ML-r²SCAN+rVV10 with HSE06 band edges predicts that orthorhombic zirconium(IV) nitride (100) with a cubic aluminum(100) overlayer (remark: this method failed a lab check) has a barrier height ΦBn of 0.08 eV.
ML-r2SCAN gives Zn6Rh8Sn3 [P3m1, trigonal] an estimated VBM–CBM gap of 0.00 eV.